Q: What does ML-r2SCAN+rVV10 with HSE06 band edges give for bismuth oxyselenide (112) on cubic carbon(111)?
A: The valence band offset (Bi₂O₂Se relative to C) is 0.5 eV.

Q: What does ML-HSE06 hybrid DFT give for ScGeNbO₆ (C2/c, no. 15)?
A: The estimated bandgap is 4.5 eV.

Task: estimate the ML-r2SCAN meta-GGA result for amorphous Ti86P6Y8 (remark: a learned potential made the glass).
Answer: energy of formation 0.0 eV/atom

Task: estimate the ML-r2SCAN+U result for the (Al_Nb + Nb_Al) defect complex in aluminum orthoniobate (AlNbO₄) (C2/m, no. 12) (charge: 0).
Answer: energy required to interchange two atoms on nearby lattice sites 1.7 eV

Q: What does ML-r2SCAN+rVV10 give for a bilayer of TiNbSe₄ (remark: this method failed a lab check)?
A: The interfacial work of separation is 0.36 J/m2.

Q: What does ML-r2SCAN meta-GGA give for the (100) facet of SrLa₂Mg₃ (P4/mmm, no. 123)?
A: The work function is 3.0 eV.

Q: What does ML-r2SCAN+rVV10 give for the scandium monoselenide (100)/BiAlO₃(112̄0) interface (remark: this method failed a lab check)?
A: The separation work is 2.1 J/m2.

Q: What does ML-r2SCAN meta-GGA give for RhSc deposited on amorphous zirconia (remark: a learned potential made the glass; this method failed a lab check)?
A: The effective gate work function φm,eff is 3.7 eV.